Values estimated by a neural network for possibly hypothetical materials

Formula; Method; Remark; Electron barrier from the first layer into the second [eV]
junction between Al0.5625Ga0.4375As0.625P0.375 and HgxMg1−xS (x = 0.3125), strained to Si0.5Ge0.5 (001); ML-HSE06+SOC; this method failed a lab check; -0.61
junction between CdS1−xTex (x = 0.8125) and CdTe, strained to CdTe (110); ML-HSE06+SOC; this method failed a lab check; 0.31
junction between InSb and HgxMg1−xTe (x = 0.125), strained to AlSb (001); ML-HSE06+SOC; this method failed a lab check; 0.86
In0.875Ga0.125As0.625P0.375/Al0.25Ga0.75Sb on GaSb(001); ML-HSE06+SOC; this method failed a lab check; 0.94
Al0.125Ga0.875As/Al0.3125Ga0.6875As0.875P0.125 on GaAs(110); ML-HSE06+SOC; this method failed a lab check; 0.21
junction between In0.375Al0.0625Ga0.5625As and AlAs, strained to GaAs (001); ML-HSE06+SOC; this method failed a lab check; 0.36
junction between AlxGa1−xSb (x = 0.75) and InAs1−xSbx (x = 0.1875), strained to AlAs0.125Sb0.875 (001); ML-HSE06+SOC; this method failed a lab check; -1.36
junction between In0.5Ga0.5As0.9375P0.0625 and InxAl1−xAs (x = 0.25), strained to GaAs (001); ML-HSE06+SOC; this method failed a lab check; 0.53